Output of a DFT surrogate:

Compound	Symmetry	System	Functional	Remark	Result
P2Se3	P21/c	(100) surface	ML-r2SCAN+rVV10	-	valence band maximum below the vacuum level 5.66 eV
O5Tb2Ti(100)	Cmc21, No. 36	from the bulk band edges	ML-r2SCAN meta-GGA	4f levels left out	valence band maximum below the vacuum level 5.84 eV
Tm(NO3)3	P21/c	neutral N vacancy, N-rich	ML-r2SCAN meta-GGA	-	formation energy E_f 2.51 eV
FeInSeY	P-6m2, No. 187	-	ML-HSE06 hybrid DFT	-	predicted energy band gap 0.00 eV
Be3Hf3Mn7O20SeV2	Pm, No. 6	-	ML-HSE06 hybrid DFT	-	electronic contribution to the dielectric constant 4.25
TiSi2(010) (Cmcm) deposited on hexagonal HfB2(10-11), lattice match 3	-	-	ML-r2SCAN+rVV10	this method failed a lab check	ideal work of separation 3.30 J/m^2
Cd3Hg5S8	I-4m2, No. 119	-	ML-HSE06 hybrid DFT	-	predicted energy band gap 0.97 eV
GaAs0.3125P0.5625Sb0.125/Al0.4375Ga0.5625As on GaAs(110)	-	-	ML-HSE06 with spin–orbit coupling	this method failed a lab check	valence band offset ΔE_v (positive if lower in the second layer) 0.24 eV
CeGdO38Sb7Ta7	P21, No. 4	-	ML-r2SCAN meta-GGA	-	electronic contribution to the dielectric constant 4.38
In2Mg3O20Ru6Sn	P21/m, No. 11	-	ML-r2SCAN meta-GGA	-	predicted energy band gap 0.07 eV
K2TlGaO4	P1	-	ML-HSE06 hybrid DFT	-	predicted energy band gap 2.90 eV
Ti(0001) on ZrO2(210) (polar orthorhombic hafnia structure)	-	-	ML-r2SCAN+rVV10 with HSE06 band edges	-	electron Schottky barrier 1.04 eV
GeRhZr3(001)	Cmcm, No. 63	-	ML-r2SCAN meta-GGA	-	E_vac − E_F 3.67 eV
FeTi2	Cmcm, No. 63	-	ML-r2SCAN meta-GGA	-	plasma frequency ω_p 3.51 eV
Al2MgN14SnU6(101)	P21, No. 4	-	ML-r2SCAN+rVV10	-	valence band maximum below the vacuum level 3.99 eV
GaIn2Zr(301)	I4/mmm, No. 139	-	ML-RPBE	-	DFT-RPBE adsorption energy E_ads of O -0.95 eV
C5H5BO4	P21/c	-	ML-DD-RSH-CAM with spin-orbit coupling	-	predicted energy band gap 6.57 eV
Cu3F30La2Mn2Mo3	P1, No. 1	-	ML-r2SCAN+U	-	CBM effective mass 15.6 mₑ
AuCa5Si2	I4/mcm, No. 140	-	ML-r2SCAN meta-GGA	-	bulk modulus B 41.2 GPa
Ta3Mo on amorphous ZrO2 with 7 O/nm² between them	-	-	ML-r2SCAN meta-GGA	a learned potential made the glass; this method failed a lab check	effective work function (EWF) 4.01 eV
AlAs0.75Sb0.25/In0.3125Al0.0625Ga0.625As heterojunction (substrate: AlP(001))	-	-	ML-HSE06 with spin–orbit coupling	this method failed a lab check	conduction band offset ΔE_c (positive if lower in the first layer) 0.19 eV
BaKO6WY	P4/nmm, No. 129	-	ML-r2SCAN meta-GGA	without LO-TO splitting	highest phonon wavenumber at q = 0 (without LO–TO splitting) 863 cm-1
Ag(001)/Al-terminated LiAlO2(101)	-	-	ML-r2SCAN+rVV10 with HSE06 band edges	-	electron Schottky barrier 3.25 eV
Hf2N2O	P-3c1, No. 165	-	ML-HSE06 hybrid DFT	-	electronic contribution to the dielectric constant 6.29